Output of a DFT surrogate for real and hypothetical materials.

ML-r2SCAN+rVV10 run on monolayer ZrS2 on RuAl(110) finished: energy per unit area to separate the interface into unrelaxed slabs = 1.99 J/m2
ML-r2SCAN+rVV10 run on 1L-WS2 supported on Ag(111) finished: energy per unit area to separate the interface into unrelaxed slabs = 0.63 J/m2
ML-r2SCAN+rVV10 run on 1L-WSSe (S side down) supported on Pd(111) finished: energy per unit area to separate the interface into unrelaxed slabs = 1.32 J/m2
ML-r2SCAN+rVV10 run on monolayer ZrS3 on Re(0001) finished: energy per unit area to separate the interface into unrelaxed slabs = 3.40 J/m2
ML-r2SCAN+rVV10 run on 1L-SnS2 supported on Sn(100) finished: energy per unit area to separate the interface into unrelaxed slabs = 0.45 J/m2
ML-r2SCAN+rVV10 run on monolayer WSSe (Se side down) on TiS2 finished: energy per unit area to separate the interface into unrelaxed slabs = 0.30 J/m2
ML-r2SCAN+rVV10 run on monolayer SnO on Ta2Se finished: energy per unit area to separate the interface into unrelaxed slabs = 0.23 J/m2
ML-r2SCAN+rVV10 run on monolayer SnS2 on Ca2N finished: energy per unit area to separate the interface into unrelaxed slabs = 2.87 J/m2
ML-r2SCAN+rVV10 run on monolayer MoSSe (Se side down) on Sn(100) finished: energy per unit area to separate the interface into unrelaxed slabs = 0.41 J/m2
ML-r2SCAN+rVV10 run on 1L-MoSi2N4 supported on Td-WTe2 finished: energy per unit area to separate the interface into unrelaxed slabs = 0.26 J/m2
ML-r2SCAN+rVV10 run on monolayer PdS2 on Rh(111) finished: energy per unit area to separate the interface into unrelaxed slabs = 2.08 J/m2
ML-r2SCAN+rVV10 run on 1L-SnS2 supported on Tl(0001) finished: energy per unit area to separate the interface into unrelaxed slabs = 0.61 J/m2